At the ML-GW (G0W0 from r2SCAN) level, Sb₄S₅ (P2₁/m) shows an estimated electronic band gap of 1.62 eV.

According to ML-HSE, AgZn₂GaS₄ (I4̄) has an estimated electronic band gap of 2.58 eV.